Machine-learning estimates, not calculations

ML-predicted r²SCAN+rVV10 run on TiO(20-1)/Ag(111) interface finished: interface separation energy = 1.83 J m⁻²